Machine-learning estimates, not calculations

When the nearest-neighbour configuration of the N_O substitutional defect and Sc substituting for Hf in m-HfO2 is calculated with ML-estimated HSE06, the pair binding energy (N_O(+4) + Sc_Hf(0) → N_O–Sc_Hf(+4)) is 1.66 eV.

When Li in place of one Al atom paired with substitutional P on the O sublattice in α-Al2O3 is calculated with estimated HSE06, the binding energy (positive if they attract) (Li_Al(-2) + P_O(+3) → Li_Al–P_O(+1)) is 3.84 eV.